Neural-network predictions for real and hypothetical materials (not simulated directly)

Compound	Symmetry	System	Method	Work function [eV]
Cu$_3$Mn$_4$Te$_8$	P$\bar{3}$m1	(0001) slab	ML-r²SCAN	5.03
Sc2BiSe	R-3m	(11-20) surface	ML-r²SCAN	3.59
Co$_2$Al$_3$	I4/mmm	(0 0 1) slab	ML-r²SCAN	3.40
Ba$_2$La$_2$Bi$_3$	P2$_1$3	(2 1 0) slab	ML-r2SCAN+rVV10	2.92
TiNbSe$_3$	Pnma	(1 1 2) slab	ML-r²SCAN	4.75
Nd$_2$MgReIr$_2$W$_3$	Pmn2$_1$	(1 1 0) slab	ML-PBEsol	3.33
TiCo3	I4/mmm	(107) surface	ML-r²SCAN	4.39
Pt$_5$Si$_3$	Im$\bar{3}$m	(2 1 1) slab	ML-r²SCAN	5.06
Zr$_7$C$_6$	R$\bar{3}$m	(10$\bar{1}$1) slab	ML-r²SCAN	3.50
Fe$_3$Pt	Cmcm	(0 0 1) slab	ML-r²SCAN	4.78
SrAgAl$_6$	P4/mmm	(1 1 0) slab	ML-r²SCAN	3.92
Cu$_6$Ni$_{10}$Sb$_3$Pd$_5$	I4/mmm	(1 0 0) slab	ML-r2SCAN+rVV10	4.70